# Learned estimates of DFT results for real and hypothetical materials

At the ML-r2SCAN meta-GGA level, BaH2O12Se2Si2 (P-1) (at 300 K) shows a monoisotopic lattice thermal conductivity of 2.30 W m⁻¹ K⁻¹.